Predictions of a model fitted to DFT for possibly hypothetical materials (not calculations):

Compound	Symmetry	System	Theory	Remark	Result
orthorhombic Au₄HgI₅	C222₁	-	ML-HSEsol	without LO-TO splitting	highest optical phonon frequency at Γ 207 1/cm
orthorhombic Pr₆N₃S₄Br	Pnma	(110) facet	ML-DFT-r2SCAN	4f levels left out	ionization potential 4.7 eV
Zr2NTe	R3m	-	ML-DFT-r2SCAN	-	bulk modulus B_0 143 GPa
monoclinic NiSnBi₄Sb₃Rh₃	C2/m	-	ML-r²SCAN+rVV10	-	ΔH_f -0.3 eV atom⁻¹